Machine-learning estimates for possibly hypothetical materials (not first-principles results):

When a-Si0.6B0.4O1.1N0.47 is calculated with ML-r2SCAN with HSE06's shift (remark: a learned potential made the glass; this method failed a lab check), the estimated optical gap E_opt from Tauc extrapolation is 5.5 eV.

When HfSi2Te4MoPt2Rh2 (P4/mmm) is calculated with ML-r2SCAN+rVV10, the shear modulus is 45 GPa.

We ran ML-r2SCAN on Hf4Ta3Ti2B12 (P6/mmm, #191) and found that its intrinsic resistivity at 300 K is 10 micro-ohm cm.

When Pb(111)/1L-ZrNCl is calculated with ML-r2SCAN+rVV10, the unrelaxed work of separation W_sep is 0.3 J/m2.

When an Y-site vacancy (VY) in Rb3Y2ScSe6 (C2/m, #12) is calculated with ML-r2SCAN with HSE06 band edges (remark: further charges may be stable), the (+/0) CTL above the VBM is 0.6 eV.

We ran ML-r2SCAN+rVV10 with HSE06 band edges on Bi(0001) on a ZrO2(210) (polar orthorhombic hafnia structure) substrate and found that its electron injection barrier is 2.2 eV.

When AcICl2 (C2/m, #12) is calculated with ML-HSE06, the estimated bandgap energy is 5.0 eV.

We ran an ML model of a dielectric-dependent hybrid with spin–orbit coupling on Ba0.5Sr0.5ZrO3/KTa0.25Nb0.75O3 on AgNbO3(001) (remark: this method failed a lab check) and found that its valence band step from KTa0.25Nb0.75O3 to Ba0.5Sr0.5ZrO3 is -0.2 eV.

We ran ML-HSE06 with spin–orbit coupling on the interface of InAs0.9375Sb0.0625 with AlP0.125N0.875 (substrate: InAs(001)) (remark: this method failed a lab check) and found that its valence band step from AlP0.125N0.875 to InAs0.9375Sb0.0625 is 1.1 eV.

When Mn on B's site in Hf(BH4)2F2 (I-4) is calculated with an ML model of the study of a defect (r2SCAN+rVV10, against HSE06's band edges, with one trapped carrier's self-interaction removed) (remark: further charges may be stable), the defect formation energy for a midgap Fermi level, minimized over the allowed atomic chemical potentials is 2.0 eV.

We ran ML-r2SCAN on DyRh2B (Pnma, #62) (remark: 4f levels left out) and found that its estimated bandgap energy is 0.0 eV.

When H replacing S (HS) in CuMg2InS4 (I-42m, #121) is calculated with ML-HSE06 (remark: further charges may be stable), the (+/0) CTL above the VBM is 1.5 eV.

We ran ML-r2SCAN on Ca2MgIn (R-3) and found that its intraband plasma frequency is 3.2 eV.

We ran ML-r2SCAN+U, with HSE06's ε∞ on InV2O6 (Cm) and found that its static relative permittivity is 29.

We ran ML-r2SCAN on a (123)-oriented Tl2CuVSe4 surface (Fddd, #70) and found that its surface formation energy is 0.1 J/m2.

We ran ML-r2SCAN+rVV10 on cubic SrF2(111)/kesterite-type Cu2ZnSnS4(100) (remark: this method failed a lab check) and found that its work of separation is 0.2 J/m2.